Estimates, from a fitted model

Table. ML-estimated band gap [eV].
RhSb2O4Br is 1.7
SmIO is 4.3
TiNO is 1.7
MgCo3O4 is 3.1
Li4.37Ga0.89Sn0.2256Si0.0144Se4 is 2.7
Zn0.3Mn0.7Ga2Se4 is 2.5
Rb8Na3In3Pb4Br28 is 3.0
InCl0.15Br0.85 is 2.0
Ir0.6298Ga0.0402S2 is 1.6
MnH8V4O7 is 2.3
LiEuSe2O8 is 3.1
CsGeN is 1.9
NaCdSb is 0.50
TlVSe2O9 is 2.6
Si0.7Sn0.3O2 is 5.6
K3Na2HfSbTe6 is 1.2